Estimated by a model fitted to DFT

| compound | theory | work of separation per unit area [J/m^2] |
|---|---|---|
| Cmcm ScGe(111) on Cmcm SrSn(010) | ML-r2SCAN+rVV10 | 1.05 |
| rhombohedral Ti2O3(11-20) deposited on orthorhombic YSi(010) | ML-r2SCAN+rVV10 | 1.48 |